Estimates for ideal, clean interfaces

formula	functional	work of separation [J/m2]
trigonal Ni2In3(01-11)/α-MoB(001) stack	ML-predicted r²SCAN+rVV10	2.65
C2/m TiO(20-1) on I41/amd Sn(100)	ML-predicted r²SCAN+rVV10	1.58
hexagonal Zr(10-10)/tetragonal Mo5Ge3(100) stack	ML-predicted r²SCAN+rVV10	3.65
cubic Ir(111)/hexagonal Nb2GaC(0001) stack	ML-predicted r²SCAN+rVV10	6.22
orthorhombic IrGe(001)/tetragonal NbP(101) stack	ML-predicted r²SCAN+rVV10	2.98
tetragonal SnF4(001)/pyrite-type PtAs2(100) stack	ML-predicted r²SCAN+rVV10	0.38
β′-NbRu(101)/413 MAX phase AlTi4N3(0001) stack	ML-predicted r²SCAN+rVV10	4.91
F-43m CdTe(100) on F-43m YNiBi(100)	ML-predicted r²SCAN+rVV10	1.51